Estimates only: a machine-learned model predicted what each named method would give, and no value below is a calculation or measurement. Some random noise has been added.

For the binding energy Eb (neutral pair from neutral constituents, positive if bound) for the fluorine-cobalt pair (F_O–Coᵢ) in tetragonal strontium titanium oxide (I4/mcm), the ML-predicted HSE06 value is 0.1 eV.
Result for interstitial C at the Si(001) face beneath a layer of YGa$_{6}$ (relaxed from COD 1523759) (remark: an idealized interface), ML-predicted r2SCAN level, bulk-to-interface segregation energy: about -2.89 eV.
Based on ML-predicted r2SCAN, the interface segregation energy (lowest-energy interface site minus semiconductor bulk site) for the Hf$_{0.7}$Al$_{0.3}$O$_{1.59}$N$_{0.18}$/SiGe(001) heterointerface hosting an extra Au atom between lattice sites (remark: an idealized interface; a learned potential made the glass) is estimated at about -0.7 eV.
ML-predicted HSE06 | the complex formed by the iron interstitial and selenium at the germanium position in zinc-blende Si0.5Ge0.5 (F-43m, alloy in an ordered configuration) | binding energy of the complex (energy released on pairing) for neutral pair from neutral constituents | 1.3 eV
